Machine-learning estimates, not calculations

We ran ML-predicted HSE on Ni_i-Co_i in zincblende Si0.5Ge0.5 (F-43m) (an ordered alloy) and found that its Eb for Co_i^+ + Ni_i^0 ⇌ (Co_i–Ni_i)^+ (energy released on pairing) is 0.19 eV.
We ran ML-predicted HSE on C_i-Al_Si in beta-silicon nitride and found that its Eb for Al_Si^- + C_i^2- ⇌ (Al_Si–C_i)^3- (energy released on pairing) is -0.88 eV.